At the ML-r²SCAN level, BaAgAuSi3 [Fmmm] shows a resistivity–mean free path product along the worst axis of 42.5 ×10⁻¹⁶ Ω m².
According to ML-r²SCAN, Sr5Al12Zn2Si3 [Cmcm] has a resistivity–mean free path product along the worst axis of 80 ×10⁻¹⁶ Ω m².
At the ML-r²SCAN level, Sr6Y4Cu6Si6Pd5 [P6_3/mmc] shows a resistivity–mean free path product along the worst axis of 117 ×10⁻¹⁶ Ω m².
According to ML-r²SCAN, Nb2Ge8MoWN16 [Pmma] has a resistivity–mean free path product along the worst axis of 527 ×10⁻¹⁶ Ω m².
According to ML-r²SCAN, Ti2MnPdIr2Al2 [P-4m2] has a resistivity–mean free path product along the worst axis of 24.3 ×10⁻¹⁶ Ω m².
At the ML-r²SCAN+rVV10 level, Nb2Ge5SbSe6 [P2_1/m] shows a resistivity–mean free path product along the worst axis of 328 ×10⁻¹⁶ Ω m².
According to ML-r²SCAN, BaCu6Ge2 [P4/mmm] has a resistivity–mean free path product along the worst axis of 21.1 ×10⁻¹⁶ Ω m².
According to ML-r²SCAN, BaRh2B2 [Fddd] has a resistivity–mean free path product along the worst axis of 47.2 ×10⁻¹⁶ Ω m².